## Fe60B33Zr7 glass
ML-r2SCAN results
remark: a learned potential made the glass
formation energy per atom (E_form): -0.07 eV atom⁻¹

## Sb53Ta17S18Te12 glass
ML-r²SCAN+rVV10 results
remark: a learned potential made the glass
formation energy per atom (E_form): -0.16 eV atom⁻¹

## Ge7La69Se24 glass
ML-r²SCAN+rVV10 results
remark: a learned potential made the glass
formation energy per atom (E_form): -0.97 eV atom⁻¹

## amorphous Al62Hf32Ta6 oxide
ML-r²SCAN+rVV10 results
remark: a learned potential made the glass
formation energy per atom (E_form): -3.39 eV atom⁻¹